Approximate values: calculated results with some random noise added.

Evaluating the substitutional impurity energy on the indium site in the bulk region of InP, referenced to the principal interface site for the Sc-for-Ga or Sc-for-In substitution at the heterointerface of In₀.₅Ga₀.₅As on (001)-oriented InP (1.43×10¹⁴ per cm²) with approximate DFT (r2SCAN) gives 0.04 eV.
What does approximate hybrid DFT (HSE06) give for the energy with respect to the main interfacial site when replacing gallium in the first atomic layer of Al₀.₅Ga₀.₅As of the Fe-for-Al or Fe-for-Ga substitution at the heterointerface of Al₀.₅Ga₀.₅As on (001)-oriented GaAs (1.56×10¹⁴ per cm²)? about 0.05 eV.
For B substituting for Al, Ga or In at the In₀.₅Al₀.₅As/In₀.₅Ga₀.₅As(001) interface (1.44×10¹⁴ per cm²), approximate hybrid DFT (HSE06) gives the relative energy E_rel at the gallium site in the 4th atomic plane of In₀.₅Ga₀.₅As (main interface site as reference) as -0.02 eV.
Question: For substitutional Ga on Ge or Si sites at the Si₀.₅Ge₀.₅/Si(001) interface (1.69×10¹⁴ per cm²) (remark: the alloy is an ordered stand-in), what is the ΔE (substituting for Ge in Si₀.₅Ge₀.₅ atomic layer 2, relative to the main interface site) in approximate hybrid DFT (HSE06)? Answer: about 0.1 eV.
With exchange and correlation described by approximate hybrid DFT (HSE06), the energy with respect to the main interfacial site when replacing gallium in the first atomic layer of GaN for the Sc-for-Al or Sc-for-Ga substitution at the heterointerface of Al₀.₂₅Ga₀.₇₅N on (0001)-oriented GaN (2.85×10¹⁴ per cm²) is about 0.06 eV.
For the lithium interstitial defect at the interface formed by Si₀.₅Ge₀.₅ on the (001) face of silicon (1.69×10¹⁴ per cm²) (remark: the alloy is an ordered stand-in), we find the approximate DFT (r2SCAN) energy of the interstitial configuration at the interface, measured from the primary interface site to be about -0.03 eV.
The approximate DFT (r2SCAN) value of the energy with respect to the main interfacial site when replacing nitrogen in the first atomic layer of AlN for the S-on-N substitutional defect at the interface of AlN on (0001)-oriented GaN (2.85×10¹⁴ per cm²) is 0.49 eV.
With approximate DFT (r2SCAN), the substitutional impurity energy on the nitrogen site in the bulk region of GaN, referenced to the principal interface site for the Sb-on-N substitutional defect at the interface of Al₀.₂₅Ga₀.₇₅N on (0001)-oriented GaN (2.85×10¹⁴ per cm²) is -0.02 eV.
Q: What is the approximate DFT (r2SCAN) energy with respect to the main interfacial site when replacing aluminum in the first atomic layer of Al₀.₅Ga₀.₅As for the Sc-for-Al or Sc-for-Ga substitution at the heterointerface of Al₀.₅Ga₀.₅As on (001)-oriented GaAs (1.56×10¹⁴ per cm²)? A: 0.12 eV.
We consider the S-on-P substitutional defect at the interface of In₀.₅Al₀.₅P on (001)-oriented In₀.₅Ga₀.₅P (1.55×10¹⁴ per cm²), for which the approximate DFT (r2SCAN) relative energy ΔE (substituting for P in In₀.₅Ga₀.₅P atomic layer 7, main interface site = 0) is 0.0 eV.
Modelling Zn in place of Ge or Si at the interface of Si0.5Ge0.5 on Si(111) (1.95×10¹⁴ per cm²) (remark: the alloy is an ordered stand-in) with approximate DFT (r2SCAN), one finds that the substitutional impurity energy on the germanium site in the bulk region of Si₀.₅Ge₀.₅, referenced to the principal interface site is about 0.0 eV.
For the substitutional impurity energy on the indium site in the bulk region of In₀.₅Al₀.₅As, referenced to the principal interface site for the Fe-for-Al or Fe-for-In substitution at the heterointerface of In₀.₅Al₀.₅As on (001)-oriented InP (1.43×10¹⁴ per cm²), the approximate DFT (r2SCAN) value is 0.16 eV.
Approximate DFT (r2SCAN) puts the energy on the substitutional site in the first atomic layer of Si relative to the main interface site for Bi in place of Ge or Si at the interface of Ge on Si(111) (1.95×10¹⁴ per cm²) at -0.03 eV.
Approximate DFT (r2SCAN) predicts the relative energy of an interstitial in the bulk of GaN (main interface site as zero) for the fluorine interstitial at the interface between In₀.₂₅Ga₀.₇₅N and the GaN(0001) substrate (2.85×10¹⁴ per cm²) to be 0.61 eV.
The predicted substitutional impurity energy in the bulk of the silicon, referenced to the principal interfacial site for substitutional Mg on Ge or Si sites at the Si₀.₅Ge₀.₅/Si(111) interface (1.95×10¹⁴ per cm²) (remark: the alloy is an ordered stand-in), using approximate DFT (r2SCAN), is 0.49 eV.
For the energy on the substitutional site in the first atomic layer of Si relative to the main interface site for substitutional C on Ge or Si sites at the Si₀.₅Ge₀.₅/Si(111) interface (1.95×10¹⁴ per cm²) (remark: the alloy is an ordered stand-in), the approximate DFT (r2SCAN) value is 0.2 eV.
Note that the approximate DFT (r2SCAN) energy at the Si site in the sixth atomic layer of Si₀.₂₅Ge₀.₇₅ relative to the main interface site for Se in place of Ge or Si at the interface of Ge on Si0.25Ge0.75(001) (1.59×10¹⁴ per cm²) (remark: the alloy is an ordered stand-in) is about 0.10 eV.
